At the ML-DFT-r2SCAN level, neutral Va_O in Sr2ErTeO6 (space group P21/c, no. 14) (O-rich) shows a formation energy of 3.3 eV.